Approximate values from a learned model:

the InP1−xSbx (x = 0.1875)/indium phosphide interface, strained to InP (001) was studied in ML-HSE06+SOC (remark: this method failed a lab check), where its hole barrier from the first layer into the second equals 0.49 eV. Zn0.375Mg0.625Te/GaSb on AlSb(110) was studied in ML-HSE06+SOC (remark: this method failed a lab check), where its hole barrier from the first layer into the second equals -1.24 eV.